{"compound": "Zn₂Si₂As₃P", "space_group": "Pc", "method": "ML-r²SCAN+rVV10", "E_f [eV per atom]": -0.28}
{"compound": "Ru₈LaCa₂RbP₈", "space_group": "P1", "method": "ML-r²SCAN", "E_f [eV per atom]": -0.94}
{"compound": "vanadium silicide (V₃Si₅)", "space_group": "Pnna", "method": "ML-r²SCAN", "E_f [eV per atom]": -0.41}
{"compound": "V₃Zr₂Y₂AsO₁₆", "space_group": "F222", "method": "ML-r²SCAN+U", "E_f [eV per atom]": -2.99}
{"compound": "Ge4Ni3(CN)2C", "space_group": "C2/m", "method": "ML-r²SCAN", "E_f [eV per atom]": 0.09}
{"compound": "La₅Al₄Sb₆Au₅", "space_group": "P2/m", "method": "ML-r²SCAN", "E_f [eV per atom]": -0.89}
{"compound": "NaHf4Pd2N2", "space_group": "P3m1", "method": "ML-r²SCAN+rVV10", "E_f [eV per atom]": -1.08}
{"compound": "intermetallic KPd₂Pb₂", "space_group": "C2/m", "method": "ML-r²SCAN", "E_f [eV per atom]": -0.30}